Surrogate-model predictions

Crystal, Space group, System, Theory, Result
wurtzite AlN, P63mc, interstitial Li next to interstitial Ni, surrogate HSE06, complex binding energy (energy released on pairing) for Li_i (q = +1) + Ni_i (q = -1) ⇌ (Li_i-Ni_i) (q = 0) 1.08 eV
hexagonal gallium nitride, -, sulfur substitutional on nitrogen neighboring an interstitial lithium atom, estimated HSE06, complex binding energy (energy released on pairing) for S_N (q = +1) + Li_i (q = +1) ⇌ (S_N-Li_i) (q = +2) -0.42 eV
monoclinic hafnium oxide, P21/c, missing hafnium atom neighboring an interstitial nitrogen atom, ML-predicted HSE06, complex binding energy (energy released on pairing) for V_Hf (q = -4) + N_i (q = +1) ⇌ (V_Hf-N_i) (q = -3) 3.41 eV
α-quartz silica, P3221, scandium substitutional on silicon neighboring an interstitial nitrogen atom, surrogate HSE06, complex binding energy (energy released on pairing) for neutral defects 3.11 eV
HfZrO4, Pc, "Al on Hf's site next to Fe on Zr's site, an ordered alloy", ML-HSE06, complex binding energy (energy released on pairing) for Al_Hf (q = -1) + Fe_Zr (q = 0) ⇌ (Al_Hf-Fe_Zr) (q = -1) 0.34 eV
4H-SiC, P63mc, F on Si's site next to P on C's site, surrogate HSE06, complex binding energy (energy released on pairing) for F_Si (q = -3) + P_C (q = +1) ⇌ (F_Si-P_C) (q = -2) 3.5 eV
α-alumina, -, lithium substitutional on aluminum neighboring a missing oxygen atom, surrogate HSE06, complex binding energy (energy released on pairing) for Li_Al (q = 0) + V_O (q = +2) ⇌ (Li_Al-V_O) (q = +2) 1.29 eV
monoclinic zirconia, -, tantalum substitutional on zirconium neighboring a tungsten substitutional on zirconium, estimated HSE06, complex binding energy (energy released on pairing) for neutral defects 0.14 eV
bixbyite indium oxide, -, zirconium substitutional on indium neighboring an interstitial nickel atom, ML-HSE06, complex binding energy (energy released on pairing) for Zr_In (q = +1) + Ni_i (q = 0) ⇌ (Zr_In-Ni_i) (q = +1) 0.05 eV
2H-molybdenum disulfide, P63/mmc, magnesium substitutional on molybdenum neighboring an oxygen substitutional on sulfur, surrogate HSE06, complex binding energy (energy released on pairing) for Mg_Mo (q = -2) + O_S (q = 0) ⇌ (Mg_Mo-O_S) (q = -2) 0.63 eV
wurtzite zinc oxide, -, titanium substitutional on zinc neighboring interstitial zinc, ML-predicted HSE06, complex binding energy (energy released on pairing) for neutral defects -0.06 eV
rutile TiO2, P42/mnm, Sr on Ti's site next to W on Ti's site, ML-estimated HSE06, complex binding energy (energy released on pairing) for Fermi level at the host's own trapped hole's level 0.18 eV